Neural-network predictions for known or invented materials

Within ML-DFT-r2SCAN, NaGeB3 [R-3m] (T = 300 K) is found to have a lattice contribution to thermal conductivity in the isotopically pure limit of 15.8 W/m·K.